Values estimated by a neural network for materials that may not exist (not first-principles results):

| formula | symmetry | functional | highest plasma frequency [eV] |
|---|---|---|---|
| P | Pmma | ML-DFT-r2SCAN | 1.84 |
| YHfCo | P-6m2 | ML-DFT-r2SCAN | 3.14 |
| W2Rh9Pt | P4/mmm | ML-DFT-r2SCAN | 5.57 |
| LaNi3PdSi | P6/mmm | ML-DFT-r2SCAN | 5.23 |
| Sr8La3Zn7Ru | P3m1 | ML-DFT-r2SCAN | 2.02 |
| Dy3Mn6NiBW | Pnma | ML-DFT-r2SCAN | 1.77 |
| As12Sn3Te | Pmmm | ML-DFT-r2SCAN | 4.05 |
| TbOsZn4 | Pbam | ML-DFT-r2SCAN | 3.71 |